{"formula": "interface between largely disordered Be3Sc and a-HfSiO4", "xc": "ML-r2SCAN", "remark": "a learned potential made the glass", "unrelaxed work of separation [J/m²]": 3.14}
{"formula": "interface between crystalline CdC and a-HfO2, interfacial oxygen 7 nm⁻²", "xc": "ML-r2SCAN", "remark": "a learned potential made the glass; this method failed a lab check", "effective work function [eV]": 4.70}